monoclinic KNaZrSeS<sub>2</sub> (C2/m, no. 12), at 300 K by ML-r²SCAN => lattice thermal conductivity without isotope scattering 1.5 W/(m·K)